Estimates, from a fitted model

For each compound: ML-estimated band gap energy [electronvolts]; ML-estimated formation enthalpy [eV/atom]; ML-estimated total thermal conductivity [W/(m K)]
K10SiSe7: 2.5, -1.3, 0.84
Gd<sub>4</sub>Ge<sub>3</sub>Se<sub>6</sub>O<sub>6</sub>: 2.3, -2.2, 1.61
K<sub>2</sub>SrNb<sub>2</sub>O<sub>7</sub>: 3.4, -2.9, 1.91
Co<sub>2</sub>Si<sub>0.04</sub>Ti<sub>0.96</sub>O<sub>3</sub>F<sub>2</sub>: 2.6, -2.4, 2.66
BaNa3LiSnSe5: 2.1, -1.3, 0.64
CrAgSiS<sub>4</sub> (Imma): 1.6, -0.73, 0.85
Zn<sub>0.02</sub>Mg<sub>0.98</sub>Te: 3.5, -1.1, 5.8
Si<sub>2</sub>Bi<sub>3</sub>BrO<sub>8</sub>: 3.7, -2.1, 1.62
Na<sub>2</sub>Zn<sub>3</sub>(GeTe<sub>4</sub>)<sub>2</sub>: 1.1, -0.47, 0.94
RbErZnSe3: 2.5, -1.6, 1.19
TeIn<sub>2</sub>(PbO<sub>2</sub>)<sub>6</sub>: 2.7, -1.3, 1.05
Si<sub>0.7</sub>Sn<sub>0.3</sub>: 0.77, 0.05, 25.3
LaCl<sub>4</sub>Se<sub>5</sub>: 2.4, -1.1, 0.80
Mg<sub>3</sub>NiH<sub>2</sub>S<sub>4</sub>O<sub>13</sub>: 4.5, -1.8, 2.59
ZnBiO: 0.59, -0.9, 8.3
Zr<sub>0.77</sub>Ti<sub>0.23</sub>S<sub>3</sub> (P2<sub>1</sub>/m): 1.6, -1.5, 3.36
Zr<sub>0.84</sub>Ti<sub>0.16</sub>S<sub>3</sub>: 1.7, -1.5, 3.56
MnNb0.3Ta0.7NO2 (Pnma): 1.8, -2.0, 2.32
Rb<sub>2</sub>Ge<sub>3.8</sub>Mn<sub>0.2</sub>O<sub>9</sub>: 3.4, -2.0, 2.44
Mg<sub>0.3</sub>Ga<sub>1.7</sub>O<sub>3</sub>: 5.1, -2.4, 8.3
ZnAg2P2S6: 2.6, -0.41, 0.71
Co(PO<sub>2</sub>)<sub>2</sub>: 3.7, -1.9, 3.59
SrRb4(BO3)2: 4.6, -2.4, 1.11
Nd<sub>2</sub>Hf<sub>1.99</sub>Ti<sub>0.01</sub>O<sub>7</sub> (Fd-3m): 4.9, -3.9, 1.93
Rb<sub>0.2</sub>Tl<sub>0.8</sub>SbTe<sub>2</sub>: 0.37, -0.27, 0.65
LiWCl<sub>5.94</sub>S<sub>0.06</sub> (R3): 1.4, -1.2, 1.39
Li3BiSe3: 1.3, -1.0, 0.73
SbS2: 1.7, -0.25, 2.02
MgC (Pbca): 2.0, 0.05, 16.1
BaN2Ti: 1.6, -1.5, 5.4
CaTi<sub>0.91</sub>Zr<sub>0.09</sub>O<sub>3</sub>: 3.3, -3.5, 3.12
Zn<sub>0.9</sub>Y<sub>0.1</sub>O (P6<sub>3</sub>mc): 3.3, -2.0, 8.0